Estimated by a model fitted to DFT

crystal  functional  remark  result
GaPO4(01−12) (berlinite structure)/Bi(0001) interface  ML-estimated r2SCAN+rVV10  this method failed a lab check: a work of adhesion's change between two substrates  separation work 0.27 J m-2
cubic RbI(100)/trigonal Er2O2Se(01-11) interface  ML-estimated r2SCAN+rVV10  -  ideal work of separation (W_sep) 0.26 J m-2
P213 CoSi(100) on I4/mcm Co2B(101)  ML-estimated r2SCAN+rVV10  -  ideal work of separation (W_sep) 4.03 J m-2
cubic TiPtGe(110)/rhombohedral RbErS2(10-14) interface  ML-estimated r2SCAN+rVV10  -  ideal work of separation (W_sep) 1.18 J m-2
cubic Laves phase PrPt2(100)/rhombohedral Bi2Te3(0001) interface  ML-estimated r2SCAN+rVV10  this method failed a lab check: work of separation  ideal work of separation (W_sep) 1.54 J m-2
hexagonal Ta3AlC2(0001)/cubic TaIr3(111) interface  ML-estimated r2SCAN+rVV10  -  ideal work of separation (W_sep) 5.84 J m-2
I4/mmm WSi2(110) on P63/mmc La(0001)  ML-estimated r2SCAN+rVV10  -  ideal work of separation (W_sep) 3.08 J m-2
fcc Co(100)/tetragonal Ba2PbO4(001) interface  ML-estimated r2SCAN+rVV10  this method failed a lab check: work of separation  ideal work of separation (W_sep) 1.78 J m-2
hexagonal Ti(10-11)/rhombohedral ZnTiO3(0001) interface  ML-estimated r2SCAN+rVV10  this method failed a lab check: work of separation  ideal work of separation (W_sep) 2.81 J m-2
fcc Pd(110)/hexagonal Nb3Se4(11-20) interface  ML-estimated r2SCAN+rVV10  -  ideal work of separation (W_sep) 1.83 J m-2
P42/mnm IrO2(100) on Fddd TiGe2(010)  ML-estimated r2SCAN+rVV10  -  ideal work of separation (W_sep) 3.78 J m-2
β-KBiS2(11-20)/4H-CdBr2(0001) [4H polytype] interface  ML-estimated r2SCAN+rVV10  -  ideal work of separation (W_sep) 0.27 J m-2
bcc V(110)/Heusler Co2FeSi(110) interface  ML-estimated r2SCAN+rVV10  -  ideal work of separation (W_sep) 5.37 J m-2
VSi2(0001) (C40 structure)/Pt(001) interface  ML-estimated r2SCAN+rVV10  this method has passed no lab check, and failed one on pairs that react  separation work 5.04 J m-2
cubic CaSe(100)/cubic RbMnF3(100) interface  ML-estimated r2SCAN+rVV10  -  ideal work of separation (W_sep) 1.16 J m-2
cubic TiRu(100)/spinel ZnRh2O4(100) interface  ML-estimated r2SCAN+rVV10  this method failed a lab check: work of separation  ideal work of separation (W_sep) 5.87 J m-2